# Values estimated by a neural network for materials that may not exist (not simulated directly)

With an ML model of the study of adsorption in HSE06 (starting from r2SCAN's structures), we obtain for a (10-14)-oriented surface of Ba5Bi2Sb3Rh5Au (space group No. 166) a DFT-HSE06 adsorption energy of atomic nitrogen of 0.40 eV.
Calculations on USiGa (space group No. 62) with ML-DFT-r2SCAN yield a shear modulus of 62 GPa.
Calculations on melt-quenched amorphous Se0.88P0.12 with ML-DFT-r2SCAN (remark: a learned potential made the glass) yield an ε(0) of 9.2.
With an ML model of a dielectric-dependent hybrid with spin–orbit coupling, we obtain for a SrTiO3/AgNbO3 heterostructure on a (001) LaAlO3 substrate (remark: this method failed a lab check) a valence band offset (first layer relative to the second layer) of -0.89 eV.
With an ML model of a dielectric-dependent hybrid with spin–orbit coupling, we obtain for a β-(AlxIn1−x)2O3 (x = 0.75)/β-AlInxGa1−xO3 (x = 0.25) heterostructure on a (001) β-Al1.5In0.5O3 substrate (remark: this method failed a lab check) a conduction band offset (second layer relative to the first layer) of -0.27 eV.
Calculations on neutral V_Ga in MgGa2C2 (space group No. 164) (Ga-rich conditions) with ML-DFT-r2SCAN yield an E_form of 2.86 eV.
Calculations on the (100) surface of Na3PtAg2Sn3 (space group Cmc21) with ML-DFT-r2SCAN yield a γ_surf of 0.57 J m-2.
With ML-DFT-r2SCAN, we obtain for Ca4TlRh4N3 (space group No. 131) a bulk modulus B of 106 GPa.